Estimates, from a fitted model

Specification: ML-estimated elastic constant C13 of Sb0.92Ge0.08, 31 GPa